Estimated by a model fitted to DFT

We ran ML-predicted r²SCAN+rVV10 on a tetragonal Pd4S (001)/cubic ZnS (100) stack (remark: this method failed a lab check: work of separation) and found that its work of separation is 2.37 J/m².
We ran ML-predicted r²SCAN+rVV10 on an orthorhombic Ni2Si (100)/monoclinic TaON (100) stack (remark: this method failed a lab check: work of separation) and found that its work of separation is 1.44 J/m².
We ran ML-predicted r²SCAN+rVV10 on a cubic FeRh (100)/rhombohedral NaInS2 (10-14) stack (remark: this method failed a lab check: work of separation) and found that its work of separation is 1.95 J/m².
When a hexagonal SrAgP (10-10)/tetragonal LaCuOSe (100) stack is calculated with ML-predicted r²SCAN+rVV10, the work of separation is 0.72 J/m².
When a C49 HfGe2 (010)/tetragonal Pt2Si (101) stack is calculated with ML-predicted r²SCAN+rVV10, the work of separation is 3.15 J/m².
We ran ML-predicted r²SCAN+rVV10 on a hexagonal Nb3Se4 (10-10)/cubic Fe (111) stack and found that its work of separation is 2.33 J/m².
We ran ML-predicted r²SCAN+rVV10 on a cubic ScSe (100)/face-centered cubic Pb (110) stack and found that its work of separation is 0.59 J/m².
When Cm AlGa3N4(010) [wurtzite (11-20)] on C2/c NdNbO4(010) is calculated with ML-predicted r²SCAN+rVV10, the work of separation is 2.01 J/m².
When Ti (0001) on VN (001) (rock salt type) is calculated with ML-predicted r²SCAN+rVV10 (remark: this method has passed no lab check, and failed one on pairs that react), the work of separation is 3.91 J/m².
We ran ML-predicted r²SCAN+rVV10 on a tetragonal Zr2Si (101)/orthorhombic IrGe (001) stack and found that its work of separation is 3.97 J/m².
We ran ML-predicted r²SCAN+rVV10 on a CuAu-I-type MnPt (001)/hexagonal MnTe (10-10) stack (remark: this method failed a lab check: work of separation) and found that its work of separation is 1.55 J/m².
We ran ML-predicted r²SCAN+rVV10 on an orthorhombic YGe3 (010)/hexagonal Hf (10-10) stack and found that its work of separation is 3.92 J/m².
We ran ML-predicted r²SCAN+rVV10 on a pyrochlore-type La2Zr2O7 (110)/tetragonal ZnSiAs2 (110) stack and found that its work of separation is 0.94 J/m².
We ran ML-predicted r²SCAN+rVV10 on Cr (110) on NiSi (111) (MnP type) (remark: this method has passed no lab check, and failed one on pairs that react) and found that its work of separation is 4.18 J/m².
When a face-centered cubic Pb (100)/hexagonal AlN (10-10) stack is calculated with ML-predicted r²SCAN+rVV10 (remark: this method failed a lab check: work of separation), the work of separation is 0.97 J/m².
When Fm-3m BaO(100) on F-43m AlSb(100) is calculated with ML-predicted r²SCAN+rVV10, the work of separation is 1.08 J/m².
When a cubic LaMg2 (110)/bcc Cr (100) stack is calculated with ML-predicted r²SCAN+rVV10, the work of separation is 2.15 J/m².
When a tetragonal NbTe4 (100)/wolframite-type ZnWO4 (010) stack is calculated with ML-predicted r²SCAN+rVV10 (remark: this method failed a lab check: work of separation), the work of separation is 0.36 J/m².
We ran ML-predicted r²SCAN+rVV10 on a trigonal V6C5 (0001)/hexagonal Nb5N6 (0001) stack and found that its work of separation is 2.85 J/m².
We ran ML-predicted r²SCAN+rVV10 on a hexagonal WC (10-10)/orthorhombic perovskite SrNbO3 (010) stack and found that its work of separation is 3.43 J/m².
We ran ML-predicted r²SCAN+rVV10 on an orthorhombic CrB (010)/cubic InP (100) stack (remark: this method failed a lab check: work of separation) and found that its work of separation is 3.29 J/m².
We ran ML-predicted r²SCAN+rVV10 on a cubic LaZn (110)/PbFCl-type LaSF (001) stack (remark: this method failed a lab check: work of separation) and found that its work of separation is 1.11 J/m².
We ran ML-predicted r²SCAN+rVV10 on a cubic V3Sn (100)/cubic BAs (111)B stack (remark: this method failed a lab check: work of separation) and found that its work of separation is 3.05 J/m².
When an anti-ThCr2Si2-type Gd2BiO2 (001)/orthorhombic ZnCl2 (100) stack is calculated with ML-predicted r²SCAN+rVV10 (remark: this method failed a lab check: work of separation), the work of separation is 2.1 J/m².